Surrogate-model predictions

Sc3InN(110) (Pm-3m)/Hf(10-10) (P63/mmc)
functional: ML-estimated r2SCAN+rVV10
separation work: 2.4 J m⁻²